Approximate values from a learned model for materials that may not exist (not calculations).

La3Al11 in Immm / ML-r2SCAN / average imaginary part of the interband relative permittivity (800–2500 nm) 56.3
Co2RhAg in P4/mmm / ML-r2SCAN / average imaginary part of the interband relative permittivity (800–2500 nm) 46.8
Nd$_{2}$Pd$_{3}$Bi$_{5}$ in I4$_{1}$md / ML-r2SCAN / average imaginary part of the interband relative permittivity (800–2500 nm) 43.6
RhTi2Te6 in R-3m / ML-r2SCAN+rVV10 / average imaginary part of the interband relative permittivity (800–2500 nm) 18.3
HfTiAs in P4/nmm / ML-r2SCAN / average imaginary part of the interband relative permittivity (800–2500 nm) 30.1
Ho$_{5}$Mg$_{24}$ in I$\bar{4}$3m / ML-r2SCAN / average imaginary part of the interband relative permittivity (800–2500 nm) 60.4
SrPt2Zn3 in I-43d / ML-r2SCAN / average imaginary part of the interband relative permittivity (800–2500 nm) 42.4
InSn2 in Pnma / ML-r2SCAN / average imaginary part of the interband relative permittivity (800–2500 nm) 77.6
Sc$_{5}$AgPb$_{3}$ in P6$_{3}$/mcm / ML-r2SCAN / average imaginary part of the interband relative permittivity (800–2500 nm) 27.2
Sr$_{2}$Fe$_{6}$Ge$_{5}$Ru$_{8}$ in P3m1 / ML-r2SCAN / average imaginary part of the interband relative permittivity (800–2500 nm) 33.7
Nb$_{20}$Ge$_{11}$ in Cm / ML-r2SCAN / average imaginary part of the interband relative permittivity (800–2500 nm) 46.6
Sc$_{2}$MgSn in P4/mmm / ML-r2SCAN / average imaginary part of the interband relative permittivity (800–2500 nm) 24.6
LaRuAgHg in P6$_{3}$mc / ML-r2SCAN / average imaginary part of the interband relative permittivity (800–2500 nm) 37.5
RuN$_{2}$Se in Cmcm / ML-r2SCAN+rVV10 / average imaginary part of the interband relative permittivity (800–2500 nm) 8.9
La$_{3}$P$_{10}$IrPdRh$_{12}$ in P3m1 / ML-r2SCAN / average imaginary part of the interband relative permittivity (800–2500 nm) 30.4
PrSi$_{2}$ in I4$_{1}$/amd / ML-r2SCAN / average imaginary part of the interband relative permittivity (800–2500 nm) 38.3
CdCu$_{2}$GaN in R$\bar{3}$m / ML-r2SCAN / average imaginary part of the interband relative permittivity (800–2500 nm) 21.5
Ti2AgC in P4/nmm / ML-r2SCAN / average imaginary part of the interband relative permittivity (800–2500 nm) 38.9
Ir$_{6}$Zn$_{5}$Al in Immm / ML-r2SCAN / average imaginary part of the interband relative permittivity (800–2500 nm) 11.4
Sr$_{2}$CuTe$_{2}$F$_{2}$ in P$\bar{6}$2m / ML-r2SCAN / average imaginary part of the interband relative permittivity (800–2500 nm) 2.3
SrCaNbSn4Pt3 in Pmn21 / ML-r2SCAN / average imaginary part of the interband relative permittivity (800–2500 nm) 26.8
SrPt4Sn8 in I4/mmm / ML-r2SCAN / average imaginary part of the interband relative permittivity (800–2500 nm) 49.5
W$_{2}$Ru$_{3}$Ga in P4/mmm / ML-r2SCAN / average imaginary part of the interband relative permittivity (800–2500 nm) 25.4
TmTi4C4 in I4/m / ML-r2SCAN / average imaginary part of the interband relative permittivity (800–2500 nm) 18.7